Estimates, from a fitted model

Table. ML-estimated direct bandgap [eV].
NiAl2S4 = 1.8
Mo0.96Ce0.04Se2 = 1.4
KEr2Ag3Te5 = 1.4
SrSe3 (P-421m) = 1.7
LaMoN3 (R3c) = 1.9
Cs3N = 1.1
AgLiMoO4 = 3.8
GeS0.9Se0.1 = 1.6
BiSeCl = 1.7
CNS (P2_12_12_1) = 3.9
K6Sr3Zn6As8 = 1.1
MgHo2CoO5 = 3.1
CeLuSe3 = 1.1
NdTlTe2 = 1.3
Sr3Al7CS15 = 4.2
Ni0.96Cr0.04WO4 = 2.9
Ba0.7Ca0.3TiO3 = 3.7
GaBi0.06P0.94 (F-43m) = 2.0
Ba5Mn2S7 = 2.7
Nd7I9S6 = 3.2
LaCa2TaO6 = 5.6
ErN3W = 2.4
Ge3As3Rh = 0.9
CaFe2S2O (Pmmn) = 1.3